Surrogate-model predictions for real and hypothetical materials.

[ML-r2SCAN] tetragonal Hf4Ca9Ba3O20 (No. 140): average electron effective mass = 1.1 m₀
[ML-r2SCAN+rVV10] monoclinic SiC2N6H12F6 (guanidinium hexafluorosilicate) (No. 12): average electron effective mass = 0.9 m₀
[ML-r2SCAN] tetragonal SnNaKSe2 (No. 119): average electron effective mass = 0.3 m₀
[ML-r2SCAN+U+rVV10] trigonal ScCoRbCl6 (No. 147): average electron effective mass = 33 m₀
[ML-r2SCAN+U] rhombohedral NiGa2O4 (nickel gallate) (No. 160): average electron effective mass = 0.3 m₀
[ML-r2SCAN] orthorhombic MgHCrO4·H2O (No. 61): average electron effective mass = 12 m₀
[ML-r2SCAN+U] Ge3O5 (C2/m): average electron effective mass = 0.7 m₀
[ML-r2SCAN] triclinic LiWO5As (No. 2): average electron effective mass = 1.6 m₀
[ML-r2SCAN] orthorhombic LiK2RbGe4 (No. 63): average electron effective mass = 0.5 m₀
[ML-r2SCAN] trigonal Ga3Ca3SbSi2O14 (No. 150): average electron effective mass = 0.5 m₀
[ML-r2SCAN+rVV10] orthorhombic SrBr2 (strontium bromide) (No. 63): average electron effective mass = 0.5 m₀
[ML-r2SCAN+rVV10] C12H16V2O6S2 (P21/c): average electron effective mass = 14 m₀
[ML-r2SCAN+rVV10] cubic RbAlO2 (rubidium aluminate) (No. 227): average electron effective mass = 0.4 m₀
[ML-HSE06 with spin-orbit coupling where it matters, over all directions] orthorhombic Al2MgGe4P2 (No. 40): average electron effective mass = 0.3 m₀
[ML-r2SCAN+rVV10] tetragonal HfCs2Br4F2 (No. 139): average electron effective mass = 2.2 m₀
[ML-r2SCAN] orthorhombic NdTaO4 (neodymium tantalate) (No. 21): average electron effective mass = 1.1 m₀
[ML-r2SCAN+rVV10] cubic In7Br9 (No. 205): average electron effective mass = 0.7 m₀
[ML-r2SCAN+rVV10] RhHIBr (R3m): average electron effective mass = 0.8 m₀
[ML-r2SCAN] rhombohedral NaNdC2O6 (No. 148): average electron effective mass = 1.7 m₀
[ML-r2SCAN+rVV10] C24H24BN (I-42m): average electron effective mass = 5 m₀
[ML-r2SCAN+U] monoclinic PbWO4 (lead tungstate) (No. 12): average electron effective mass = 1.8 m₀
[ML-r2SCAN+U+rVV10] MnCdFeCl6 (P21/c): average electron effective mass = 2.2 m₀
[ML-r2SCAN+rVV10] KZnBr3 (C2/m): average electron effective mass = 0.4 m₀
[ML-r2SCAN+rVV10] C7H12AgSbO3Se (C2): average electron effective mass = 2.2 m₀